Surrogate-model predictions for known or invented materials.

We ran ML-r2SCAN+rVV10 with HSE06 band edges on ML Bi2Se3 on a ZrSiSe electrode (remark: this method failed a lab check) and found that its n-type Schottky barrier is -0.4 eV. When ML SnS2 on a TaSe2 electrode is calculated with ML-r2SCAN+rVV10 with HSE06 band edges (remark: this method failed a lab check), the n-type Schottky barrier is 0.7 eV. When ML PtTe2 on a Ti(10-11) electrode is calculated with ML-r2SCAN+rVV10 with HSE06 band edges (remark: this method failed a lab check), the n-type Schottky barrier is 1.2 eV. We ran ML-r2SCAN+rVV10 with HSE06 band edges on monolayer Bi2Te3 on Ir(110) (remark: this method failed a lab check) and found that its n-type Schottky barrier is -0.5 eV.